Estimates, from a fitted model

Columns: ML-estimated band gap E_g [electronvolts]; ML-estimated bulk modulus [GPa]; ML-estimated atomic volume [Å³]; ML-estimated Debye temperature [K]
Cl$_{2}$Cu$_{2}$O$_{4}$Sr$_{3}$, 1.45, 77, 16.07, 351
Zn$_{1.9}$Mg$_{0.1}$NBr, 3.21, 73, 18.09, 299
Cs$_{2}$NaS$_{4}$V, 2.20, 18.3, 31.7, 167
Y3AlS6, 3.09, 75, 22.5, 331
ClHORb$_{2}$, 5.16, 18.2, 23.9, 179
Na0.9K0.1Br, 6.88, 19.9, 27.7, 212
FeSO, 1.45, 128, 12.72, 524
GeNa$_{2}$O$_{4}$Sr, 4.78, 69, 14.10, 406
Sn$_{0.35}$Ge$_{0.65}$S, 1.38, 36.7, 22.1, 245
Rb$_{0.2}$Cs$_{0.8}$Br, 6.83, 15.6, 40.0, 144
Ag$_{2}$Bi$_{2}$Se$_{6}$Si, 0.98, 42.0, 25.3, 166
CdO$_{11}$Ta$_{4}$, 4.19, 192, 12.21, 349
AgIn$_{3}$Rb$_{2}$Se$_{6}$ (C2/c), 1.74, 24.2, 31.0, 160
Ba$_{3}$Ca$_{2}$O$_{5}$, 4.86, 86, 18.13, 359
CsCd4Al5S12, 3.43, 34.6, 24.0, 252
K$_{0.4}$Rb$_{0.6}$F, 10.09, 29.6, 21.1, 260